Calculated results with some random noise added

| Formula | Space group | System | Method | Remark | Result |
|---|---|---|---|---|---|
| α-quartz silicon(IV) oxide | - | interstitial fluorine atom adjacent to arsenic on the silicon site | approximate HSE06 | F_i can rearrange into a lower defect | binding energy (positive if they attract) (between neutral defects) 4.2 eV |
| 4H-carborundum | - | vanadium on the silicon site adjacent to gallium on the silicon site | approximate HSE06 | - | binding energy (positive if they attract) (Ga_Si(-1) + vanadium_Si(0) → Ga_Si–vanadium_Si(-1)) 0.29 eV |
| monoclinic HfO2 | P21/c | Nb on Hf's site next to a vacancy of Hf | approximate HSE06 | Nb_Hf–v_Hf can rearrange into a lower defect; v_Hf(-4) may not be converged | binding energy (positive if they attract) (Nb_Hf(+1) + v_Hf(-4) → Nb_Hf–v_Hf(-3)) 1.35 eV |
| sinoite (disilicon dinitride oxide) | - | fluorine on the oxygen site adjacent to aluminum on the silicon site | approximate HSE06 | the host may rearrange around F_O(0) | binding energy (positive if they attract) (between neutral defects) 5.28 eV |
| wurtzite gallium mononitride | - | silicon on the gallium site adjacent to fluorine on the nitrogen site | approximate HSE06 | - | binding energy (positive if they attract) (between neutral defects) -0.3 eV |
| h-BN | P63/mmc | B on N's site next to C on N's site | approximate HSE06 | - | binding energy (positive if they attract) (Fermi level at mid-gap) 0.09 eV |
| monoclinic ordered Hf0.5Zr0.5O2 | Pc | scandium on the hafnium site adjacent to fluorine on the oxygen site, an ordered alloy | approximate HSE06 | - | binding energy (positive if they attract) (F_O(+1) + Sc_Hf(-1) → F_O–Sc_Hf(0)) 0.06 eV |
| alpha-Al2O3 | R-3c | F on O's site next to Ti on Al's site | approximate HSE06 | - | binding energy (positive if they attract) (Fermi level at the conduction band's bottom) 0.7 eV |
| CuAu-I ordered In0.5Ga0.5As | P-4m2 | indium vacancy adjacent to tellurium on the arsenic site, an ordered alloy | approximate HSE06 | v_In can rearrange into a lower defect | binding energy (positive if they attract) (between neutral defects) 1.37 eV |
| monoclinic zirconium(IV) oxide | P2_1/c | oxygen self-interstitial adjacent to chlorine on the oxygen site | approximate HSE06 | - | binding energy (positive if they attract) (Fermi level at the conduction band's bottom) 0.6 eV |
| wurtzite AlN | P63mc | Ca on Al's site next to Ge on Al's site | approximate HSE06 | - | binding energy (positive if they attract) (Ca_Al(-1) + Ge_Al(+1) → Ca_Al–Ge_Al(0)) 0.75 eV |
| hexagonal lanthanum sesquioxide | - | oxygen self-interstitial adjacent to zirconium on the lanthanum site | approximate HSE06 | a level of Zr_La(0) may be missing | binding energy (positive if they attract) (between neutral defects) 2.2 eV |
| sphalerite-type cadmium(II) telluride | - | arsenic on the tellurium site adjacent to arsenic on the tellurium site | approximate HSE06 | - | binding energy (positive if they attract) (As_Te(-1) + As_Te(-1) → As_Te–As_Te(-2)) 0.13 eV |
| zinc blende gallium monoarsenide | F-43m | tellurium on the arsenic site adjacent to tellurium on the arsenic site | approximate HSE06 | - | binding energy (positive if they attract) (Fermi level at mid-gap) -0.11 eV |
| zinc blende Si0.5Ge0.5 | - | silicon vacancy adjacent to phosphorus on the silicon site, an ordered alloy | approximate HSE06 | P_Si–v_Si(+1) can rearrange into a lower defect; P_Si–v_Si can rearrange into a lower defect; P_Si(+1) can rearrange into a lower defect | binding energy (positive if they attract) (P_Si(+1) + v_Si(0) → P_Si–v_Si(+1)) 0.15 eV |
| tetragonal rutile tin(IV) oxide | - | niobium on the tin site adjacent to aluminum on the tin site | approximate HSE06 | - | binding energy (positive if they attract) (Al_Sn(0) + Nb_Sn(+1) → Al_Sn–Nb_Sn(+1)) -0.03 eV |